Properties predicted by machine learning for real and hypothetical materials (not calculations):

ML-r2SCAN+rVV10 with HSE06 band edges run on Zn2PN3(100) (Cmc2_1)/HfO2(100) (P4_2/nmc) heterojunction finished: valence offset (film less substrate) = 1.7 eV
ML-r²SCAN run on Ba-Mg-Zn compound BaMg2Zn4 in I4/mmm, No. 139, (001) face finished: surface energy = 0.6 J/m2
an ML model of a dielectric-dependent hybrid with spin–orbit coupling run on YInO3/Ba0.5Pb0.5TiO3 on SrTiO3(001) (remark: this method failed a lab check) finished: hole barrier from the first layer into the second = -0.8 eV
ML-r2SCAN+rVV10 run on GaAs(100) (F-43m) covered by PtGe(001) (Pnma), fit 2 (remark: this method failed a lab check) finished: work of separation = 1.6 J/m²
ML-r2SCAN with HSE06's shift run on amorphous Si83B10Y7 oxide (remark: a learned potential made the glass; this method failed a lab check) finished: estimated Tauc gap = 7.0 eV
ML-r²SCAN run on Cr4O7S in P-1, No. 2 finished: electronic permittivity by r2SCAN = 6.2
ML-r²SCAN run on Pt3Ca/HfSiO4 (remark: a learned potential made the glass; this method failed a lab check) finished: effective work function = 4.1 eV
ML-r2SCAN+rVV10 run on HgCd4Se5 in R3m finished: hole mass = 0.8 m_e
ML-r2SCAN+rVV10 with HSE06 band edges run on MoP(10-10) (P-6m2) on Sr3GeO(010) (Pnma) (remark: this method failed a lab check) finished: electron barrier = 0.8 eV
ML-r2SCAN+rVV10 with HSE06 band edges run on MgTiO3(01-12) (R-3)/PbZrO3(100) (Pbam) heterojunction, fit 2 finished: valence offset (film less substrate) = -2.0 eV
ML-r2SCAN+rVV10 run on non-crystalline B0.48Al0.34Ge0.18O1.59 (remark: a learned potential made the glass) finished: Young's modulus = 61 GPa
ML-r2SCAN+rVV10 run on (110)-oriented Cs5PdO2Ir surface in P1, No. 1 finished: surface energy = 0.2 J/m2